{"compound": "Sr2BiI", "space_group": "I41/amd", "method": "ML-r2SCAN+rVV10", "shear modulus of elasticity [GPa]": 15.8}
{"compound": "amorphous Al71Ba16C13 oxide", "method": "ML-DFT-r2SCAN", "remark": "a learned potential made the glass", "ε(0)": 8.8}
{"compound": "interface between Cr3Rh and a-Al2O3", "method": "ML-DFT-r2SCAN", "remark": "a learned potential made the glass", "W_sep (unrelaxed) [J/m^2]": 2.14}
{"compound": "CoPt on Ga2AsP(110)", "method": "ML-DFT-r2SCAN", "interfacial energy γ [J/m^2]": 0.55}
{"compound": "Ag1 As2 O8 V1 Zn1", "space_group": "P1", "method": "ML-DFT-HSE06", "electronic contribution to the dielectric constant": 3.54}
{"compound": "interface between Zn3Os and a-HfO2", "method": "ML-DFT-r2SCAN", "remark": "a learned potential made the glass; this method failed a lab check", "effective work function [eV]": 3.75}
{"compound": "Ca4TiSn3Si4O20", "space_group": "P-1", "method": "ML-PBE0", "εs": 15.7}
{"compound": "Au1 K2 U1", "space_group": "F-43m", "method": "ML-r2SCAN+rVV10", "shear modulus of elasticity [GPa]": 7.1}
{"compound": "Ca1 O8 V2 Zr1", "space_group": "C2/m", "method": "ML-DFT-r2SCAN", "electronic contribution to the dielectric constant": 3.81}
{"compound": "LaInO3/BiGaO3 interface (substrate: KNbO3(001))", "method": "an ML model of a dielectric-dependent hybrid with spin–orbit coupling", "remark": "this method failed a lab check", "valence band offset Ev(first layer) − Ev(second layer) [eV]": -0.74}
{"compound": "As8 Ge1 S9(11-20) surface", "space_group": "P-6m2", "method": "ML-DFT-r2SCAN", "adsorption energy of CO calculated with the r²SCAN functional [eV]": -0.30}
{"compound": "Be2Pt3O8", "space_group": "Pbcn", "method": "ML-DFT-HSE06", "formation energy [eV atom⁻¹]": -1.20}
{"compound": "Ba1 Ca2 O18 P6", "space_group": "Fmm2", "system": "P-on-Ca antisite", "method": "ML-DD-RSH-CAM", "remark": "further charges may be stable", "(+/0) charge transition level above the VBM [eV]": 6.49}
{"compound": "Hg3 N2 O6", "space_group": "C2/c", "method": "ML-DFT-r2SCAN", "εs": 9.9}
{"compound": "Pm-3m SrTiO3(100) covered by Pm-3m FeNi3(100)", "method": "ML-r2SCAN+rVV10 with HSE06 band edges", "remark": "this method failed a lab check", "n-SBH [eV]": 0.37}
{"compound": "Cr3B4", "space_group": "C2/m", "system": "neutral Cr vacancy, Cr-rich", "method": "ML-r2SCAN+rVV10", "E_form [eV]": 2.27}
{"compound": "Be2 Mg1 Se3(010) surface", "space_group": "Cmc21", "method": "an ML model of the study of adsorption in HSE06 (starting from r2SCAN+rVV10's structures)", "HSE06 ΔE_ads(O) [eV]": 1.31}
{"compound": "Lu7 S2 Zn2(101) surface", "space_group": "Imm2", "method": "ML-DFT-r2SCAN", "surface energy γ [J/m^2]": 1.11}
{"compound": "bilayer of Na2MgSe2O6(H2O)2", "method": "ML-r2SCAN+rVV10", "remark": "this method failed a lab check", "separation energy per unit area [J/m^2]": 0.363}
{"compound": "Ca3 Li1 O6 Sb1", "space_group": "R-3c", "method": "ML-r2SCAN and HSE06", "electronic contribution to the dielectric constant": 3.29}
{"compound": "GaAs1−xSbx (x = 0.3125)/InxAl1−xP (x = 0.3125) interface (substrate: AlP(001))", "method": "ML-HSE06 with spin–orbit coupling", "remark": "this method failed a lab check", "valence band offset Ev(first layer) − Ev(second layer) [eV]": 1.46}
{"compound": "ML Sb2Te3/CuZn(110)", "method": "ML-r2SCAN+rVV10", "Wad (unrelaxed) [J/m^2]": 0.82}
{"compound": "Mo3 Si2 V3", "space_group": "R32", "method": "ML-DFT-r2SCAN", "Drude plasma energy ħΩ_p [eV]": 3.41}
{"compound": "Be1 Mg1 P4 Sn2", "space_group": "I-4", "system": "O-on-P substitution", "method": "ML-r2SCAN with HSE06 band edges", "remark": "further charges may be stable", "(+/0) charge transition level above the VBM [eV]": 0.52}
{"compound": "Cu2 Ga1 K22 S35(110) surface", "space_group": "P-4m2", "method": "ML-r2SCAN+rVV10", "VBM depth below vacuum [eV]": 3.83}
{"compound": "Ca6 Ge9 K4 O31 V2", "space_group": "P-1", "method": "ML-r2SCAN, quasi-harmonic to first order", "average linear CTE at 300 K (r2SCAN) [ppm/°C]": 11.4}
{"compound": "Sr0.5Pb0.5SnO3/BaZr0.25Ti0.75O3 on PbSnO3(001)", "method": "an ML model of a dielectric-dependent hybrid with spin–orbit coupling", "remark": "this method failed a lab check", "conduction band offset Ec(second layer) − Ec(first layer) [eV]": -0.25}
{"compound": "In0.3125Ga0.6875As0.375Sb0.625/In0.25Al0.375Ga0.375As interface (substrate: GaAs(001))", "method": "ML-HSE06 with spin–orbit coupling", "remark": "this method failed a lab check", "valence band offset Ev(first layer) − Ev(second layer) [eV]": 1.04}
{"compound": "Fe1 Ir2 Mo1", "space_group": "Cmcm", "system": "neutral vacant Fe site, Fe-rich chemical potentials", "method": "ML-DFT-r2SCAN", "E_form [eV]": 2.26}
{"compound": "HfRu on amorphous HfSiO4 with 4.5 O/nm² between them", "method": "ML-DFT-r2SCAN", "remark": "a learned potential made the glass; this method failed a lab check", "effective work function [eV]": 4.32}
{"compound": "Ni–Ta–B glass (82 at.% Ni, 9 at.% Ta and 9 at.% B)", "method": "ML-DFT-r2SCAN", "remark": "a learned potential made the glass", "energy of formation ΔEf [eV atom⁻¹]": -0.06}
{"compound": "Fe1 Na1 O6 S2", "space_group": "P3", "method": "ML-r2SCAN+U", "K0 [GPa]": 41.0}